Task: estimate the ML-r2SCAN+rVV10 with HSE06 band edges result for a fluorine atom occupying a tellurium lattice site in cubic Ag₃NbTe₄ (P4̄3m) (remark: further charges may be stable).
Answer: trap level Et − Ev (-/0) 1.4 eV

Q: What does ML-HSE06 hybrid DFT give for a boron atom occupying a germanium lattice site in tetragonal AgInGeTe₄ (I4̄) (remark: further charges may be stable)?
A: The trap level Et − Ev (-/0) is 0.0 eV.

Task: estimate the ML-r2SCAN with HSE06 band edges result for Al on P's site in Ca3Al2P4 (C2/c) (remark: further charges may be stable).
Answer: trap level Et − Ev (-/0) 1.0 eV

Q: What does ML-r2SCAN+rVV10 with HSE06 band edges give for a tin-site vacancy in tetragonal CsSn₂Br₅ (I4/mcm) (remark: further charges may be stable)?
A: The trap level Et − Ev (-/0) is 0.9 eV.

Q: What does ML-HSE06 hybrid DFT give for Ni on S's site in SOCl2 (P21/c) (remark: further charges may be stable)?
A: The trap level Et − Ev (-/0) is 1.8 eV.

Q: What does ML-DD-RSH-CAM give for a nitrogen-site vacancy in monoclinic BeSi₇N₁₀ (Pc) (remark: further charges may be stable)?
A: The trap level Et − Ev (-/0) is 4.6 eV.

Q: What does ML-r2SCAN+rVV10 with HSE06 band edges give for a calcium-site vacancy in orthorhombic CaYCuTeSe₂ (Cmcm) (remark: further charges may be stable)?
A: The trap level Et − Ev (-/0) is 0.0 eV.

Q: What does ML-r2SCAN+rVV10 with HSE06 band edges give for a nitrogen atom occupying a selenium lattice site in monoclinic InSbSe (Pm) (remark: further charges may be stable)?
A: The trap level Et − Ev (-/0) is 0.2 eV.